Neural-network predictions for real and hypothetical materials:

[ML-r2SCAN+rVV10 shifted to the HSE06 gap] C13H14OW (P-1, #2): optical absorption edge at 10 μm⁻¹ (direct transitions only) = 3.28 eV
[ML-r2SCAN+rVV10] film of cubic TiC(100) on TaN(10-10) [P-62m], coincidence cell 2: junction contact potential = 0.68 eV
[ML-r2SCAN+rVV10] AuK2Se (Cmc21): imaginary part of the interband dielectric function at 3 eV = 1.95
[ML-r2SCAN+rVV10] Au(001) on GaPO4(01−12) (berlinite structure) (remark: this method failed a lab check): contact angle θ = 126 deg
[ML-r2SCAN+rVV10 shifted to the HSE06 gap] Ba2ZnTeS5 (Cmc2_1, #36): optical absorption edge at 1 μm⁻¹ (direct transitions only) = 1.70 eV
[ML-r²SCAN] ZnGa8Fe2 (Pmma, #51): reflectivity (650 nm) = 59.5 %
[ML-r2SCAN+U shifted to the HSE06 gap] CaMn(HfO3)2 (R-3): refractive index nc at 589 nm = 1.93
[ML-r²SCAN] Y2Pd5Cu2Sb (P-31m): atomisation energy per atom including spin-orbit effects = 4.54 eV per atom